Approximate values: calculated results with some random noise added.

Result for B on N's site next to a vacancy of N in h-BN (P63/mmc) (remark: B_N–v_N(-2) has rearranged away from the named sites; B_N–v_N(-3) has rearranged away from the named sites; B_N–v_N(-3) may not be converged; at or just beyond a band edge in HSE06), approximate HSE06 level, (−2/−3) thermodynamic transition level above the valence band edge: 5.68 eV.
For the pair binding energy for Fermi level at the host's own trapped hole's level (isolated defects minus complex) for a Ba dopant on a Hf site complexed with a N dopant on an O site in baddeleyite-type HfO$_{2}$ (remark: Ba_Hf–N_O(+4) may not be converged; the host may rearrange around Ba_Hf–N_O(+4); the host may rearrange around Ba_Hf(+1); a lower state of Ba_Hf(+1) may be missing; the host may rearrange around N_O(+6); N_O(+6) may not be converged), the approximate HSE06 value is about 1.05 eV.
Method: approximate HSE06; property: pair binding energy for neutral pair from neutral constituents (isolated defects minus complex); structure: a B dopant on a Mg site complexed with a Ga dopant on a Mg site in MgO; value: 1.1 eV.
The approximate PBE0 functional places the pair binding energy for ($\mathrm{Al_{Zn}}$-$\mathrm{V_{In}}$) (q = -1) from $\mathrm{Al_{Zn}}$ (q = +1) + $\mathrm{V_{In}}$ (q = -2) (isolated defects minus complex) for an Al dopant on a Zn site complexed with an In-site vacancy in ZnGaInO$_{4}$ (P2/m, an ordered alloy) (remark: Al_Zn–v_In can rearrange into a lower defect) at 0.38 eV.
Approximate r²SCAN | an In dopant on a Sn site complexed with an O-site vacancy in rutile SnO$_{2}$ (P4$_{2}$/mnm) | ΔE relative to the closest pair (lowest found, q = +1, d = 4.83 Å) | 0.79 eV
For a system consisting of the AlGaSb (81.25% Al)/AlAsSb (93.75% Sb) heterojunction, pseudomorphic on AlAs$_{0.0625}$Sb$_{0.9375}$(001), the approximate HSE06 with spin–orbit coupling CBO (AlAs$_{0.0625}$Sb$_{0.9375}$ relative to Al$_{0.8125}$Ga$_{0.1875}$Sb) is about 0.00 eV.
Question: For a rhombohedral CdCN$_{2}$ (01$\bar{1}$2)/cubic MgSc$_{2}$S$_{4}$ (100) stack, what is the CBO (CdCN$_{2}$ relative to MgSc$_{2}$S$_{4}$) in approximate r2SCAN+rVV10 with HSE06 band edges? Answer: 0.93 eV.
In approximate r2SCAN (VASP, relaxed), the Φ$_{Bn}$ shift associated with the In impurity occupying Si site 1 in layer 4 of an amorphous Ti$_{0.50}$(Si,Ge)0.50 contact to Si$_{0.5}$Ge$_{0.5}$ (2 Ge and 2 Si neighbors, wide sample 7) is about 0.30 eV.
Approximate HSE06 metastable (+1/0) thermodynamic transition level above the valence band edge for a La dopant on a Hf site complexed with a Si dopant on a Hf site in monoclinic HfO$_{2}$: -0.17 eV.
Density functional theory with approximate r²SCAN puts the segregation energy relative to bulk silicon for Li as an interstitial at the interface of Si0.5Ge0.5 on Si(111) (1.95×10¹⁴ per cm²) (remark: the alloy is an ordered stand-in) at -0.04 eV.
The short answer is that the approximate r²SCAN vacancy formation energy for vacancy-assisted diffusion of substitutional Re on Au sites in Au is about 0.54 eV.
In the approximate r²SCAN description of $\mathrm{Co_{i}}$ diffusion in Si (q=+1, unpaired electrons: 2), the barrier to long-range migration in three dimensions is 0.4 eV.
If approximate r²SCAN is used for vacancy-assisted diffusion of substitutional Pd on Nb sites in Nb, the resulting vacancy–solute binding energy (positive values indicate attraction) is about 0.29 eV.
We report the approximate HSE06 pair binding energy for neutral pair from neutral constituents (isolated defects minus complex) for a F dopant on an O site complexed with a F dopant on an O site in ZrHfO$_{4}$ (Pc, an ordered alloy) as about -0.6 eV.
Going by approximate HSE06 with spin–orbit coupling, the E$_{seg}$ (bulk → site) for the S_Ge substitutional defect with 1 Ti, 1 Ge and 2 Si nearest neighbors at site 4 in plane 1 of Si$_{0.5}$Ge$_{0.5}$/a-Ti$_{0.50}$(Si,Ge)0.50 interface sample 15 should be about -2.5 eV.
Turning to the arsenic dopant replacing silicon at film site 7, next to 5 Ti and 3 Si atoms, in sample 11 of an amorphous Ti$_{0.50}$Si$_{0.50}$ contact to silicon, the approximate r2SCAN (Ansatz, on VASP's structure) Φ$_{Bn}$ shift amounts to about 0.04 eV.
